# Predictions of a model fitted to DFT for materials that may not exist

formula; symmetry; case; functional; result
Si5Se5Te2; P1; -; ML-DFT-r2SCAN; predicted min. direct gap 1.81 eV
ScInCr2O6; R3, No. 146; at a temperature of 300 K; ML-r2SCAN+U; phonon frequency at which cumulative κ_lat reaches 50% of the total 72.4 cm^-1
Na2Tl3V3W2O25; P4/n, No. 85; -; ML-r2SCAN+rVV10; magnetic energy difference ΔE = E_other − E_FM (lowest-energy other order) -3 meV per magnetic atom
Ba2H3Cl; P-3m1, No. 164; -; ML-DFT-HSE06; electronic polarisability 13.9 Å³ per formula unit
YInF6; Fm-3m; -; ML-DFT-r2SCAN; integrated intensity of the strongest infrared absorption band 1610 km/mol
C9H11BrO3Se; P2_1/m, No. 11; -; ML-r2SCAN+rVV10; predicted dE_g/d ln V 1.16 eV
hexagonal Zr2N2S(0001) deposited on cubic AgI(110); -; -; ML-r2SCAN+rVV10; potential step due to the interface dipole -0.51 eV
Sr2Pt3SiP2; Immm, No. 71; -; ML-DFT-r2SCAN; reflectivity at 650 nm 45.1 %
Mg5SSe4; P3m1, No. 156; -; ML-r2SCAN+rVV10 and r2SCAN; binding energy E_pol of a hole polaron 94 meV
LiAl2NbN4; P2_1, No. 4; at a temperature of 300 K; ML-DFT-r2SCAN; heat-capacity-weighted mean anharmonic linewidth relative to frequency (%) 0.70
Rh2TaAl; P4/mmm, No. 123; -; ML-DFT-r2SCAN; Drude plasma energy (maximum over directions) 6.31 eV
calcium nitride hydride(10-14); R-3m, No. 166; from the bulk band edges; ML-DFT-HSE06; electron affinity (EA) 0.77 eV
In2Ge2O7; Fd-3m; interstitial Ni; ML-r2SCAN, against HSE06's band edges; depth of the deepest CTL from the closest band edge 0.92 eV
Sr4CoTaO8; Cmmm, No. 65; -; ML-r2SCAN+U; largest local spin moment inside an integration sphere 2.24 Bohr magnetons
magnesium orthotellurate; R-3, No. 148; -; ML-DFT-r2SCAN; predicted dE_g/d ln V -7.60 eV
Zr6Ti5SbC2N4; R-3, No. 148; -; ML-DFT-r2SCAN; cohesive energy per atom with spin-orbit coupling (SOC) 6.48 eV atom⁻¹